Calculated results with some random noise added

Formula, Space group, System, Theory, Barrier to long-range migration in three dimensions [eV]
BAs, F-43m, "La migration by the vacancy mechanism, zinc-blende, on B's site, paired with a vacancy of B, charge -3", approximate DFT (r2SCAN), 3.34
corundum Al2O3, -, "Br interstitial migration, singly positive", approximate DFT (r2SCAN), 1.2
3C-SiC, -, "C-vacancy-assisted migration of C-site N, doubly positive, unpaired electrons: 1", approximate DFT (r2SCAN), 4.53